# Surrogate-model predictions for materials that may not exist

At the ML-r2SCAN level, VRb$_{3}$S$_{4}$ (P$\bar{4}$3m, #215) shows a piezoelectric coefficient d$_{33}$ maximized over crystal orientation of 15.3 pC/N.

At the ML-r²SCAN+U and HSE06 level, CrMgSF$_{5}$ (P1, #1) shows a piezoelectric coefficient d$_{33}$ maximized over crystal orientation of 4.7 pC/N.

According to ML-r2SCAN, In$_{4}$ZnAs$_{4}$Se (R3m, #160) has a piezoelectric coefficient d$_{33}$ maximized over crystal orientation of 1.4 pC/N.

At the ML-r2SCAN level, NiTlPa$_{3}$As$_{10}$O$_{24}$ (P3, #143) shows a piezoelectric coefficient d$_{33}$ maximized over crystal orientation of 18.2 pC/N.